We used a machine-learned model to estimate what the named method would give for every value below; these are not calculations or measurements. Some random noise has been added.

For the PtTe2/Si(110) heterointerface hosting one Hf atom in an interstitial position (remark: an idealized interface), ML-estimated r2SCAN gives the dopant segregation energy as about -3.2 eV.
Our ML-estimated HSE06 estimate of the binding energy (neutral pair relative to its separate neutral parts, positive if bound) for a single Ga atom replacing Si next to one Na atom in place of a host N atom in orthorhombic Si2N2O is 2.5 eV.
For reference, the ML-estimated HSE06 neutral binding energy (referenced to the two isolated neutral defects, positive if pairing is favoured) for the Zn vacancy in the first coordination shell of the Li interstitial in ZnS is about 4.63 eV.
The ML-estimated HSE06 value of the neutral-pair binding energy (positive when the pair is more stable than its separate neutral parts) for interstitial Na and a single Ga vacancy side by side in GaSb (F-43m) is 1.36 eV.
The ML-estimated HSE06 value of the neutral complex binding energy for In substituting for Hf in the first coordination shell of a single S atom replacing O in Hf0.5Zr0.5O2 in hafnia's polar orthorhombic form, with Hf and Zr in alternate (001) planes is about 1.0 eV.
Method: ML-estimated r2SCAN; property: dopant segregation energy (positive if the dopant prefers the semiconductor interior to every interface site); structure: Sn on the Si sublattice in the interfacial region of Gd3Si5 (AlB2 type with ordered vacancies)/SiGe(001) (remark: an idealized interface); value: about -0.4 eV.
